None of the values below was calculated or measured; each is a machine-learned estimate of what the named method would yield. Some random noise has been added.

The bulk-to-interface segregation energy for N at an interstitial site at the buried interface of HfSi2-covered Ge(001) (remark: an idealized interface), according to estimated r2SCAN, is about -3.1 eV.
Estimated r2SCAN predicts the segregation energy (dopant energy at the best interface site minus that inside the semiconductor) for a single Ni interstitial at the interface that Ge(110) forms with Ru2Si (Co2Si type) (remark: an idealized interface) to be -2.1 eV.
Within estimated HSE06, the pair binding energy for a defect pair in zinc-blende CdTe with one Hf atom in place of a host Cd atom next to the Li_i defect (remark: all defects neutral) comes to 0.15 eV.
Result for an extra Pd atom between lattice sites at the plane of contact between Ru and Ge(001) (remark: an idealized interface), estimated r2SCAN level, solute segregation energy (energy with the dopant at its preferred interface site less that with it in the semiconductor): -2.05 eV.
Property: pair stabilization energy (energy saved by combining two neutral defects into a neutral complex); system: a single Ga atom replacing Si and one Bi atom in place of a host Ge atom on neighbouring sites in SiGe, ordered as zinc blende (the real alloy is random); estimated HSE06 value: 1.5 eV.
Property: neutral-pair binding energy; system: bixbyite Sc2O3 with the As_Sc substitutional defect sitting right next to Nb occupying one Sc site; estimated HSE06 value: 1.07 eV.
The pair dissociation energy (energy needed to split the neutral pair into isolated neutral defects) for a complex of F at a site normally held by As and an interstitial Cl atom at nearest-neighbour separation in BAs, according to estimated HSE06, is 4.8 eV.
Turning to the Mo_i defect located at the Si(110)/Ni3Ge boundary (remark: an idealized interface), the estimated r2SCAN best-site segregation energy amounts to about -2.30 eV.
The estimated r2SCAN number for the best-site segregation energy of interstitial Fe where amorphous ErLaO3 meets Si(001) (remark: an idealized interface; a learned potential made the glass) is -1.4 eV.
The value we adopt for the estimated HSE06 neutral complex binding energy of a single Zr interstitial as a nearest neighbour of the Bi-on-Ge substitution in SiGe, ordered as zinc blende (the real alloy is random) is 0.08 eV.
The estimated r2SCAN prediction for the work of separation (relaxed separated slabs minus the joined interface, per unit area, with the impurity on its preferred side) of the Bi(0001)/Pd2Si(10-11) (Fe2P structure) boundary decorated with 1.50 ML of F (remark: not checked against measurements) is 0.29 J/m².
The estimated HSE06 data give the binding energy (drop in energy from two distant neutral defects to one neutral pair) for the nearest-neighbour pair of the Mo interstitial and an extra S atom between lattice sites in Si as 0.49 eV.
The value we adopt for the estimated HSE06 binding energy (energy released when two neutral defects form a neutral pair) of the nearest-neighbour configuration of Zr at an interstitial site and Ni at an interstitial site in Ge is 0.94 eV.
We consider a single S atom replacing Si at the IrSi (MnP type)/SiGe(110) interface (remark: an idealized interface), for which the estimated r2SCAN segregation energy per dopant atom is -2.2 eV.
The cluster binding energy (isolated neutral vacancy and dopants minus the neutral cluster) for the dopant-decorated vacancy InGa3V in Ge, according to estimated HSE06, is 2.8 eV.
We consider Ni on a host lattice site with Ta at an interstitial site as its nearest neighbour in Ge, for which the estimated HSE06 neutral-pair binding energy is 2.42 eV.
Here the work of separation for the Sr(111)-on-CuAl2-type W2B(101) interface carrying B at a dose of 1.1e15 cm^-2 (remark: not checked against measurements) is given by estimated r2SCAN as about 2.6 J/m2.
